Learned estimates of DFT results for materials that may not exist (not calculations):

With ML-DD-RSH-CAM, we obtain for V_Cu in Bi1 Cu1 O3 Pt1 (P212121) (remark: further charges may be stable) a transition level above valence band (0/-1) of 0.2 eV. Calculations on N_O in C2H5NaO6P2Zn (P21/c) with ML-HSE06 (remark: further charges may be stable) yield a transition level above valence band (0/-1) of 3.2 eV. Calculations on Al-site vanadium in Al1 F11 Ge3 In2 (Cm) with ML-HSE06 (remark: further charges may be stable) yield a transition level above valence band (0/-1) of 2.5 eV. With ML-HSE06, we obtain for Sn on Bi's site in BaBi2(P2O7)2 (Pm) (remark: further charges may be stable) a transition level above valence band (0/-1) of 2.6 eV. With ML-HSE06, we obtain for Cu_Ga in Ga3 O6 Sc1 (Cm) (remark: further charges may be stable) a transition level above valence band (0/-1) of 2.0 eV. Calculations on Rh_Al in Al3 As4 Be1 Li1 (F-43m) with ML-r2SCAN+rVV10 with HSE06 band edges (remark: further charges may be stable) yield a transition level above valence band (0/-1) of 1.1 eV. Calculations on Sn on Te's site in CdIn2Te4 (I-4) with ML-r2SCAN+rVV10 with HSE06 band edges (remark: further charges may be stable) yield a transition level above valence band (0/-1) of 1.0 eV. Calculations on Mo_As in As4 Cd1 Ge2 Mg1 (I-4) with ML-HSE06 (remark: further charges may be stable) yield a transition level above valence band (0/-1) of 0.7 eV.